Throughout this document, values are a machine-learned model's estimates of what the named functional would produce, not calculations or measurements. Some random noise has been added.

According to estimated HSE06, the trap binding energy (last interstitial only, all species neutral, positive if trapped) for diamond cubic elemental silicon containing an interstitial sodium atom attached to a vacant site bordered by four Sb in substitutional positions equals 1.1 eV.
Turning to silicon-I containing the titanium interstitial attached to a monovacancy with one Be substituted in its first shell (remark: all defects neutral), the estimated HSE06 incremental interstitial binding energy amounts to about 3.3 eV.
Estimated HSE06 | the silver interstitial attached to the dopant-decorated vacancy C2V in diamond cubic Si (Fd-3m) | interstitial trapping energy (energy before capture minus energy after, neutral charge states throughout) | about 4.23 eV
The value we adopt for the estimated HSE06 binding energy of the complex (neutral pair from neutral constituents, > 0 is attractive) of Mn on Ge's site next to Sb on Ge's site in diamond-cubic Ge (Fd-3m) is 1.83 eV.
If you need the total complex binding energy (summed formation energies of the neutral constituents minus that of the neutral cluster) for the vacancy-dopant cluster Zn2MgV in diamond cubic Si (Fd-3m), estimated HSE06 gives 5.3 eV.
Turning to the SnBe2V complex in diamond cubic Si (Fd-3m) (remark: all defects neutral), the estimated HSE06 total vacancy-dopant binding energy amounts to about 3.92 eV.
